This document contains no calculations or measurements, only machine-learned estimates of what each named method would give. Some random noise has been added.

The estimated r²SCAN data give the segregation energy (negative when the best interface site is more stable than a site inside the semiconductor) for the NiP/Si(110) interface with interstitial oxygen (remark: an idealized interface) as about -0.8 eV.
The entry for an Al–H defect pair (Al_In–Hᵢ) in cubic indium(III) oxide records the estimated HSE binding energy of the complex (neutral pair from neutral constituents, positive means attraction) as about 1.0 eV.
The relaxed separation work for In(101) deposited over fluorine at an areal density of 9.0 nm^-2 on N-terminated tungsten carbide-structured TaN(0001) (remark: this method has passed no lab check, and failed one on pairs that react), according to estimated r²SCAN+rVV10, is about 2.0 J m-2.
In the estimated r²SCAN description of an interstitial gold atom at the buried interface of Ru2Si (Co2Si type)-covered SiGe(110) (remark: an idealized interface), the segregation energy (energy change on moving the dopant from inside the semiconductor to its most stable interface site) is about -2.3 eV.
Question: For a layer of Tl(0001) on a substrate of rock salt-structured TaN(110) with fluorine impurities at 2.4e14 cm⁻² sandwiched between them (remark: this method has passed no lab check, and failed one on pairs that react), what is the relaxed work of separation (cost per unit area of detaching the film, with the impurity on the more favourable face) in estimated r²SCAN+rVV10? Answer: 1.2 J m-2.
For a complex of an interstitial Au atom and an interstitial B atom in hafnon (hafnium orthosilicate), the pair binding energy (> 0 is attractive) for neutral defects expected from estimated HSE is 3.1 eV.
With exchange and correlation described by estimated HSE, the pair binding energy (neutral defects, positive means attraction) for the Li–H complex (Li(Ga)–H(i)) in CuAu-type InGaAs2 (modeled as an ordered alloy) is 1.7 eV.
For a monovacancy with one As and three P substituted in its first shell in germanium (remark: all defects neutral), estimated HSE gives the total vacancy-dopant binding energy as 5.8 eV.
[estimated r²SCAN+rVV10] The relaxed separation work for the Cu(111)/Ti-terminated Ti2SC(0001) interface with 11.3 hydrogen atoms per square nanometre (remark: this method has passed no lab check, and failed one on pairs that react) is about 2.1 J m-2.
Turning to the Cr_i defect at the interface that SiGe(110) forms with NiGe (MnP type) (remark: an idealized interface), the estimated r²SCAN best-site segregation energy (interface minus semiconductor interior) amounts to -1.3 eV.
For a system consisting of indium on the Ge sublattice at the boundary between Ge(111) and a film of Sn (remark: an idealized interface), the estimated r²SCAN segregation energy per atom (most stable interface position minus a position inside the semiconductor) is -0.6 eV.
We report the estimated HSE association energy for neutral defects (positive if bound) for As on O's site next to C on O's site in Cu2O (Pn-3m) as 0.3 eV.
For a layer of Mo(110) on a substrate of β-gallia-structured Ga2O3(100) with nitrogen impurities at 7.1e14 cm⁻² sandwiched between them (remark: not checked against measurements), the relaxed work of separation (cost per unit area of detaching the film, with the impurity on the more favourable face) at the estimated r²SCAN level of theory is 0.37 J m-2.
Within estimated r²SCAN, the segregation energy for indium occupying one Si site located at the Si(100)/amorphous Sc0.8Y0.2O1.5 boundary (remark: an idealized interface; a learned potential made the glass) comes to -0.2 eV.
For the binding energy (positive if they attract) (between neutral defects) of interstitial silver paired with a zinc-for-silicon substitution in zinc-blende SiGe (F-43m, ordered alloy structure), estimated HSE yields 2.0 eV.
